C4HN5 [P21/c, monoclinic] by ML-r2SCAN+rVV10 => predicted ∂Eg/∂(ln V) 2.06 eV
Sc2CoIn [P4/mmm, tetragonal] by ML-DFT-r2SCAN => r.m.s. Fermi speed 5.38 ×10⁵ m/s